According to ML-RPBE, a (0001)-oriented rhombohedral Pd2Te3 surface in R-3m, no. 166 has an energy of adsorption of CO (GGA-RPBE) of 0.02 eV.